Formula & Space group & Functional & Result \\
\hline
Zr3Co2Sn3 & Cmcm & ML-DFT-r2SCAN & heat of formation -0.4 eV/atom \\
a-Ge$_{0.15}$Si$_{0.06}$As$_{0.1}$Se$_{0.69}$ & - & an ML model of a learned potential & mass density 3.8 g/cc \\